Estimated by a model fitted to DFT

At the ML-predicted HSE06 level, a Hf atom occupying an O site paired with Nb substituting for Hf in monoclinic HfO2 (remark: shallow levels aren't counted) shows a ε(+3/+2) referenced to the valence band edge of 3.3 eV.